# Neural-network predictions for real and hypothetical materials

Task: estimate the ML-PBEsol result for the (1 1 2) face of Ca₄LaSi₃ (#140).
Answer: work function 2.41 eV